Properties predicted by machine learning for real and hypothetical materials (not simulated directly).

Mg3In2S6 (P3m1) was studied in ML-r2SCAN+rVV10, where its mean electron effective mass equals 0.257 electron masses.

monoclinic LuIBr$_{2}$ (C2/m, monoclinic) was studied in ML-DFT-r2SCAN, where its mean electron effective mass equals 1.07 electron masses.

Within ML-r2SCAN, over all directions, tetragonal DyAgS$_{2}$ (P-42$_{1}$m, tetragonal) is found to have a mean electron effective mass of 0.44 electron masses.

Within ML-r2SCAN+U+rVV10, rhombohedral LiUIn$_{3}$NiH$_{4}$Cl$_{7}$ (R3m, rhombohedral) is found to have a mean electron effective mass of 5.3 electron masses.